ML estimates:

At the ML-r2SCAN+U level, B2Mg15Mn14Ni2O34 in C2/c, no. 15 shows an enthalpy of formation of -2.46 eV per atom.
At the ML-DFT-r2SCAN level, O12W2Y5 in C2/m, no. 12 shows an enthalpy of formation of -3.38 eV per atom.
At the ML-r2SCAN+U+rVV10 level, HO5TiV in P-1, no. 2 shows an enthalpy of formation of -2.42 eV per atom.
According to ML-DFT-r2SCAN, Fe8H6O15 in Pnma, no. 62 has an enthalpy of formation of -1.48 eV per atom.
At the ML-DFT-r2SCAN level, Na3PSb2Se6 in C2/m, no. 12 shows an enthalpy of formation of -0.64 eV per atom.
According to ML-revTPSS, CaCo3Cu2 in P6/mmm, no. 191 has an enthalpy of formation of 0.06 eV per atom.
According to ML-DFT-r2SCAN, AsMg2Sc6 in C2/m, no. 12 has an enthalpy of formation of -0.31 eV per atom.
According to ML-DFT-HSE06, Be3CaN4Si in I4_1/a, no. 88 has an enthalpy of formation of -1.20 eV per atom.